Estimated by a model fitted to DFT

[ML-predicted r²SCAN+rVV10] cubic Rh(111) on a hexagonal WSe2(0001) substrate (remark: this method failed a lab check: work of separation): W_sep = 1.3 J/m2